Properties predicted by machine learning for possibly hypothetical materials (not first-principles results)

Within ML-r2SCAN+rVV10 with HSE06 band edges, MoSSe monolayer (S side down) in contact with Ru(10-11) (remark: this method failed a lab check) is found to have a Schottky barrier Φ$_n$ of 0.74 eV.

Within ML-DFT (r2SCAN), Ca3Pt5Si6 (space group Pmmn) is found to have a bare plasma frequency ω$_{pl}$ of 3.57 eV.

Within ML-r2SCAN+U, KMnC$_2$O$_6$ (space group P-1) is found to have an estimated energy band gap of 1.49 eV.

Pt$_4$CuGa$_4$In$_3$Gd (space group P31m) was studied in ML-DFT (LDA), where its estimated energy band gap equals 0.00 eV.

Within ML-DFT (r2SCAN), Ga$_3$PtLa (space group Cmcm) is found to have an estimated energy band gap of 0.00 eV.

Within ML-DFT (r2SCAN), amorphous Se68Sc23Al9 oxide (remark: a learned potential made the glass) is found to have an estimated band gap including tail states of 3.34 eV.

amorphous Y38Hf37Zr25 oxide was studied in ML-r2SCAN+rVV10 (remark: a learned potential made the glass), where its Young's modulus of elasticity equals 132 GPa.

TiSc$_2$CoO$_6$ (space group R3) (evaluated at temperature T = 300 K) was studied in ML-r2SCAN+U, where its phonon thermal conductivity of the isotopically pure crystal equals 8.3 W/m·K.